compound & symmetry & case & theory & remark & result \\
\hline
Si(111)–Sc$_{2}$Sb interface, with Al segregation & - & - & ML-r2SCAN with HSE06 band edges & this method failed a lab check & n-type barrier height 0.31 eV \\
Mn$_{5}$FeCr$_{6}$N$_{12}$ & P4mm & neutral vacant N site, N-rich & ML-r²SCAN & - & ΔE$_{f}$ 0.47 eV \\
SrCaTi$_{5}$O$_{9}$ & P1 & - & ML-r2SCAN+U & - & electron effective mass m* 2.34 m_0 \\
Ba8Pt3Ta4O24 & Cmmm & - & ML-r²SCAN & - & formation energy from the elements -2.74 eV atom⁻¹ \\